Compound  Space group  Functional  Result
Ag2CrF6  R-3  ML-r²SCAN+U  plasma frequency 0.66 eV
rhombohedral Ni2CoLa  R-3m, No. 166  ML-r2SCAN  plasma frequency 2.83 eV
ScCoRuP2  I-4m2  ML-r2SCAN  plasma frequency 4.21 eV
Sc5GeTe2Se2  C2/m  ML-r2SCAN  plasma frequency 3.15 eV
tetragonal Ga4Pt3RhBa2  P-4m2, No. 115  ML-r²SCAN+rVV10  plasma frequency 3.95 eV
La4Bi2AuN2  C2/m  ML-r²SCAN+rVV10  plasma frequency 1.81 eV
orthorhombic Ga3CuCa2  Pmm2, No. 25  ML-r2SCAN  plasma frequency 4.99 eV
trigonal Y16AsPSe6O8  P3m1, No. 156  ML-r²SCAN+rVV10  plasma frequency 2.00 eV
rhombohedral MoZn4N4  R-3m, No. 166  ML-r2SCAN  plasma frequency 2.25 eV
trigonal Ga2Zn2LaW  P-3m1, No. 164  ML-r2SCAN  plasma frequency 3.50 eV
rhombohedral HfSbTe3Au2S3  R3m, No. 160  ML-r²SCAN+rVV10  plasma frequency 2.07 eV
tetragonal PtCu4Al16Y9La2  I4/mmm, No. 139  ML-r2SCAN  plasma frequency 2.32 eV
Nb4Zr2N3S3  C2/c  ML-r2SCAN  plasma frequency 3.64 eV
monoclinic Sc6AuSe5  C2/m, No. 12  ML-r²SCAN, from the Fermi surface  mean plasma frequency 2.20 eV
Fe6BC  Pmc21  ML-r²SCAN, from the Fermi surface  mean plasma frequency 2.93 eV
Mg2PtAl3  P63/mmc  ML-r2SCAN  plasma frequency 4.80 eV